Estimated by a model fitted to DFT

Formula, Theory, Ideal work of separation [J m-2]
CrSi2-type NbGe2(10-11)/C49 ZrSi2(010) stack, ML-r2SCAN+rVV10, 3.2
monoclinic TaSe3(10-1)/hexagonal NiSb(0001) stack, ML-r2SCAN+rVV10, 1.3